Within ML-GGA-PBEsol, TiN in No. 225 is found to have a phonon-limited resistivity at 300 K of 13.4 μΩ cm.

Ti7CdC6H2 in No. 166 was studied in ML-r²SCAN, where its phonon-limited resistivity at 300 K equals 32.0 μΩ cm.

Ga2Cu5Ni in No. 55 was studied in ML-r²SCAN, where its phonon-limited resistivity at 300 K equals 7.2 μΩ cm.

Ba2NiSbPtSe in No. 191 was studied in ML-PBEsol with spin–orbit coupling, where its phonon-limited resistivity at 300 K equals 43.6 μΩ cm.

Within ML-GGA-PBEsol, La3Mo2SnB8 in P-6m2 is found to have a phonon-limited resistivity at 300 K of 39.2 μΩ cm.

NiCuF8 in No. 12 was studied in ML-GGA-PBEsol, where its phonon-limited resistivity at 300 K equals 50 μΩ cm.

Y4Cu9Ge5 in R-3m was studied in ML-r²SCAN, where its phonon-limited resistivity at 300 K equals 44.8 μΩ cm.

Within ML-PBEsol with spin–orbit coupling, V6Ta7Li3C3Se2S7 in No. 44 is found to have a phonon-limited resistivity at 300 K of 62 μΩ cm.

Ir3Zn2 in R-3m was studied in ML-r²SCAN, where its phonon-limited resistivity at 300 K equals 15.5 μΩ cm.

C14 Laves phase Re2Zr was studied in ML-PBEsol with spin–orbit coupling, where its phonon-limited resistivity at 300 K equals 77 μΩ cm.

Within ML-PBEsol with spin–orbit coupling, Pd6Ge5Sb in P21/m is found to have a phonon-limited resistivity at 300 K of 23.9 μΩ cm.

SnPtS3 in No. 160 was studied in ML-r²SCAN, where its phonon-limited resistivity at 300 K equals 59 μΩ cm.